# Properties predicted by machine learning (not calculations)

With ML-r2SCAN+rVV10, we obtain for a two-layer Au<sub>2</sub>S slab (remark: this method failed a lab check) a separation work of 0.357 J m⁻².